Output of a DFT surrogate for possibly hypothetical materials (not simulated directly)

Formula, Symmetry, System, Method, Result
Ir₃Si₄, "I4/mmm, #139", (101) facet, ML-DFT-r2SCAN, surface energy σ 1.39 J m⁻²
CoGa on AlN(000-1), -, -, ML-DFT-r2SCAN, interface energy E_int 1.72 J m⁻²